Estimates for ideal, clean interfaces

Sr(111)–Ta2Si(101) interface by surrogate r2SCAN+rVV10 (remark: this method has passed no lab check, and failed one on pairs that react) -> work of separation 1.8 J/m^2
P6/mmm ThIr5(0001) on Fm-3m Au(111) by surrogate r2SCAN+rVV10 -> work of separation 3.2 J/m^2
TaN(10-11) (P-62m)/CuBSe2(101) (I-42d) interface by surrogate r2SCAN+rVV10 (remark: this method failed a lab check: work of separation) -> work of separation 2.2 J/m^2
AgAlS2(101) (I-42d)/SiSe2(110) (Ibam) interface by surrogate r2SCAN+rVV10 -> work of separation 0.4 J/m^2
FeF2(110) (P4_2/mnm)/FeS2(100) (Pa-3) interface by surrogate r2SCAN+rVV10 -> work of separation 0.9 J/m^2
Im-3m Fe(110) on F-43m AlP(100) by surrogate r2SCAN+rVV10 (remark: this method failed a lab check: work of separation) -> work of separation 2.5 J/m^2
I4/mmm Cs2HgO2(001) on Pnnm FeAs2(101) by surrogate r2SCAN+rVV10 -> work of separation 0.4 J/m^2
Ti(0001) (P6_3/mmc)/FeGa3(111) (P4_2/mnm) interface by surrogate r2SCAN+rVV10 (remark: this method failed a lab check: work of separation) -> work of separation 3.8 J/m^2
PtSi(100) (Pnma)/GaGeTe(0001) (R-3m) interface by surrogate r2SCAN+rVV10 (remark: this method failed a lab check: work of separation) -> work of separation 0.4 J/m^2
ThIr5(0001) (P6/mmm)/TaIr3(111) (Pm-3m) interface by surrogate r2SCAN+rVV10 -> work of separation 5.8 J/m^2
P63/mmc Ti2GaN(0001) on P-6m2 LiPd(0001) by surrogate r2SCAN+rVV10 -> work of separation 4.4 J/m^2
Zn(0001) on WSi2(101) (molybdenum disilicide structure) by surrogate r2SCAN+rVV10 (remark: this method has passed no lab check, and failed one on pairs that react) -> work of separation 1.9 J/m^2
IrGe4(0001) (P3_121)/CaMg2N2(0001) (P-3m1) interface by surrogate r2SCAN+rVV10 (remark: this method failed a lab check: work of separation) -> work of separation 1.7 J/m^2
Hf(0001) on MgTiO3(10−14) (ilmenite structure) by surrogate r2SCAN+rVV10 (remark: this method failed a lab check: a work of adhesion's change between two substrates) -> work of separation 2.2 J/m^2
Gd3NbO7(100) (Cmcm)/LiO(11-20) (P6_3/mmc) interface by surrogate r2SCAN+rVV10 -> work of separation 1.6 J/m^2
Sb2Te3(0001) (R-3m)/C(111) (Fd-3m) interface by surrogate r2SCAN+rVV10 -> work of separation 1.5 J/m^2
Cmcm Pd3Te2(010) on P-6m2 MoP(10-11) by surrogate r2SCAN+rVV10 -> work of separation 2.4 J/m^2
PdCoO2(01-15) (R-3m)/Sn(100) (I4_1/amd) interface by surrogate r2SCAN+rVV10 -> work of separation 2.6 J/m^2
SrPd2(100) (Fd-3m)/La4Ti3O12(10-14) (R-3) interface by surrogate r2SCAN+rVV10 (remark: this method failed a lab check: work of separation) -> work of separation 1.8 J/m^2
FeSn(10-10) (P6/mmm)/Pt(100) (Fm-3m) interface by surrogate r2SCAN+rVV10 -> work of separation 3.6 J/m^2
W(100) (Im-3m)/Ag3Sn(001) (Pmmn) interface by surrogate r2SCAN+rVV10 -> work of separation 3.4 J/m^2
AuSn4(010) (Ccce)/AgScO2(01-12) (R-3m) interface by surrogate r2SCAN+rVV10 (remark: this method failed a lab check: work of separation) -> work of separation 0.7 J/m^2
LaPb3(100) (Pm-3m)/Ti3B4(001) (Immm) interface by surrogate r2SCAN+rVV10 -> work of separation 2.1 J/m^2
Pt3Sn(111)–CaO(110) interface by surrogate r2SCAN+rVV10 (remark: this method failed a lab check: a work of adhesion's change between two substrates) -> work of separation 1.9 J/m^2
Fm-3m Au(100) on Pm-3m CsCl(100) by surrogate r2SCAN+rVV10 (remark: this method failed a lab check: work of separation) -> work of separation 0.5 J/m^2
ZrAl3(001) (I4/mmm)/ZnSiAs2(100) (I-42d) interface by surrogate r2SCAN+rVV10 (remark: this method failed a lab check: work of separation) -> work of separation 1.5 J/m^2
P6/mmm SrPd5(0001) on F-43m NdPdBi(110) by surrogate r2SCAN+rVV10 (remark: this method failed a lab check: work of separation) -> work of separation 2.9 J/m^2
Cu6Sn5(100) (C2/c)/InGaP2(100) (P-4m2) [zincblende (110)] interface by surrogate r2SCAN+rVV10 (remark: this method failed a lab check: work of separation) -> work of separation 1.2 J/m^2
I4/mmm Y2BiO2(001) on Im-3m K(110) by surrogate r2SCAN+rVV10 -> work of separation 1.1 J/m^2
TaIr3(100) (Pm-3m)/AlB2(10-12) (P6/mmm) interface by surrogate r2SCAN+rVV10 -> work of separation 5.1 J/m^2
I41/a SrMoO4(001) on F-43m ZnS(100) by surrogate r2SCAN+rVV10 -> work of separation 0.9 J/m^2
ZrGe2(010) (Cmcm)/Re(0001) (P6_3/mmc) interface by surrogate r2SCAN+rVV10 -> work of separation 4 J/m^2